Surrogate-model predictions

* m-HfO2, tungsten on the hafnium site complexed with niobium on the hafnium site: surrogate HSE06 complex binding energy for (Nb_Hf-W_Hf) (q = +1) formed from Nb_Hf (q = +1) + W_Hf (q = 0) (isolated defects minus complex) 0.05 eV
* wurtzite GaN [P63mc], Li on Ga's site next to a vacancy of Ga: ML-predicted HSE06 (remark: shallow levels aren't counted) trap level Et − Ev (0/−1) 1.27 eV
* rutile SnO2, tantalum on the tin site complexed with magnesium on the tin site: ML-HSE06 complex binding energy for EF at the VBM (isolated defects minus complex) 0.12 eV
* zinc-blende SiC, phosphorus on the silicon site complexed with arsenic on the silicon site: estimated HSE06 complex binding energy for neutral defects (isolated defects minus complex) -0.49 eV
* cubic Y2O3 [Ia-3], Mg on Y's site next to N on O's site: surrogate HSE06 (remark: shallow levels aren't counted) trap level Et − Ev (−1/−2) 3.07 eV
* monoclinic ZrO2, fluorine at an interstitial site complexed with rhenium on the zirconium site: ML-HSE06 (remark: shallow levels aren't counted) trap level Et − Ev (−2/−3) 5.02 eV
* HfSiO4 [I41/amd], interstitial antimony (Sb_i) diffusion, zircon-type, charge state +1: ML-predicted HSE06 migration barrier 0.54 eV
* Cu2O [Pn-3m], Ge on Cu's site next to Na on Cu's site: surrogate HSE06 complex binding energy for neutral defects (isolated defects minus complex) 0.16 eV
* monoclinic Ga2O3, bromine on the oxygen site complexed with boron on the gallium site: ML-HSE06 (remark: shallow levels aren't counted) trap level Et − Ev (+2/+1) 0.25 eV
* A-La2O3, titanium on the lanthanum site complexed with carbon on the oxygen site: ML-predicted HSE06 complex binding energy for (C_O-Ti_La) (q = -1) formed from C_O (q = -2) + Ti_La (q = +1) (isolated defects minus complex) 1.42 eV
* zinc-blende GaP [F-43m], Na on Ga's site next to a vacancy of P: ML-estimated HSE06 complex binding energy for (Na_Ga-V_P) (q = -2) formed from Na_Ga (q = -2) + V_P (q = 0) (isolated defects minus complex) 1.43 eV
* alpha-quartz SiO2 [P3221], lithium at an interstitial site complexed with chromium at an interstitial site: ML-predicted HSE06 (remark: shallow levels aren't counted) trap level Et − Ev (+1/0) 5.73 eV